Crystal	Symmetry	Theory	Remark	Result
amorphous S0.67Sb0.27Ge0.06	-	ML-r2SCAN with HSE06's shift	a learned potential made the glass; this method failed a lab check	predicted optical gap E_opt from Tauc extrapolation 1.97 eV
La2FeAlO6	P21/c, monoclinic	ML-HSE	-	ε_inf 4.66
Si0.75Ge0.25/Zn0.3125Mg0.6875S0.875Se0.125 on Si(001)	-	ML-HSE06 + SOC	this method failed a lab check	valence band offset of Si0.75Ge0.25 with respect to Zn0.3125Mg0.6875S0.875Se0.125 1.94 eV
Th3FeS2	Cmcm, orthorhombic	ML-r2SCAN+rVV10	-	predicted energy gap 0.00 eV